Q: What does ML-r2SCAN give for a crystalline Ta<sub>3</sub>HfN<sub>4</sub>/HfO<sub>2</sub> gate stack (remark: a learned potential made the glass; this method failed a lab check)?
A: The effective workfunction Φ<sub>eff</sub> is 4.45 eV.

Task: estimate the ML-r2SCAN result for Ga3Cu on amorphous ZrO2 (remark: a learned potential made the glass; this method failed a lab check).
Answer: effective workfunction Φ<sub>eff</sub> 3.93 eV

Q: What does ML-r2SCAN give for CdMo on amorphous Al2O3 (remark: a learned potential made the glass; this method failed a lab check)?
A: The effective workfunction Φ<sub>eff</sub> is 3.90 eV.

Q: What does ML-r2SCAN give for a crystalline Mo<sub>3</sub>RhN<sub>4</sub>/Al<sub>2</sub>O<sub>3</sub> gate stack (remark: a learned potential made the glass; this method failed a lab check)?
A: The effective workfunction Φ<sub>eff</sub> is 3.95 eV.